Approximate values from a learned model for materials that may not exist (not simulated directly):

Formula  Theory  Interlayer distance at the interface [Å]
NiAl(110) on Pd2Si(10−11) (Fe2P structure)  ML-r2SCAN+rVV10  1.74
Ce(001)–Sn-terminated 211 MAX-type Ti2SnC(0001) interface  ML-r2SCAN+rVV10  2.66
Re(0001)–WC-terminated ζ-Fe2N-type W2C(110) interface  ML-r2SCAN+rVV10  1.45
CoAl(110)–TiO2(001) (anatase type) interface  ML-r2SCAN+rVV10  1.48
Mo(110)–β-YF3-type YF3(001) interface  ML-r2SCAN+rVV10  2.11
Tl(0001)–scheelite-type CaWO4(001) interface  ML-r2SCAN+rVV10  2.83
Os(0001)–B-terminated aluminium diboride-type HfB2(0001) interface  ML-r2SCAN+rVV10  1.94
Bi(0001) on TiSi-ended Ti5Si3(10−11) (Mn5Si3 structure)  ML-r2SCAN+rVV10  1.58
Sb(0001)–Zr-terminated orthorhombic perovskite-type SrZrO3(101) interface  ML-r2SCAN+rVV10  2.73
CoAl(110) on RuO2(110) (rutile structure)  ML-r2SCAN+rVV10  1.08
Mg(0001) on Al-ended LiAlO2(101) (γ-LiAlO2 structure)  ML-r2SCAN+rVV10  1.44
Ta(110)–TaN(11−20) (ε-TaN type) interface  ML-r2SCAN+rVV10  1.69
Ir(111)–MnP-type NiGe(011) interface  ML-r2SCAN+rVV10  1.92
Mg(0001) on CaO(001) (rock salt structure)  ML-r2SCAN+rVV10  2.75
Ni(001)–MnP-type NiSi(210) interface  ML-r2SCAN+rVV10  1.42
Ag(001)–wurtzite-type AlN(11−20) interface  ML-r2SCAN+rVV10  2.21
Rh(111) on Ga2O3(0001) (corundum structure)  ML-r2SCAN+rVV10  2.11
Sb(0001)–Ti-terminated Mn5Si3-type Ti5Si3(10−11) interface  ML-r2SCAN+rVV10  1.57
Ag(001)–andalusite-type Al2SiO5(101) interface  ML-r2SCAN+rVV10  1.87
Sn(100)–wurtzite-type AlN(10−10) interface  ML-r2SCAN+rVV10  2.40
Rh(001)–Ti-terminated 211 MAX-type Ti2SnC(0001) interface  ML-r2SCAN+rVV10  2.07
Sr(001)–N-terminated ε-Fe2N-type Ta2N(0001) interface  ML-r2SCAN+rVV10  1.86
Cr(110)–V-terminated A15-type V3Si(001) interface  ML-r2SCAN+rVV10  1.97
K(110) on Pt-ended PtCoO2(0001) (delafossite structure)  ML-r2SCAN+rVV10  2.62
Rh(001) on NbC(001) (rock salt structure)  ML-r2SCAN+rVV10  1.85
Ca(111)–anti-rutile-type Ti2N(110) interface  ML-r2SCAN+rVV10  2.01
Fe(110) on LaAlO3(11−20) (rhombohedral perovskite structure)  ML-r2SCAN+rVV10  1.58
CuPd(110) on B-ended HfB2(0001) (aluminium diboride structure)  ML-r2SCAN+rVV10  1.88
Ti(0001) on AlF3(10−10) (rhombohedral trifluoride structure)  ML-r2SCAN+rVV10  1.48
K(110)–Al-terminated 211 MAX-type Ti2AlC(0001) interface  ML-r2SCAN+rVV10  2.99
Ce(111) on SnO2-ended BaSnO3(001) (cubic perovskite structure)  ML-r2SCAN+rVV10  1.75
Sb(0001)–Fe2P-type Pd2Si(10−11) interface  ML-r2SCAN+rVV10  1.81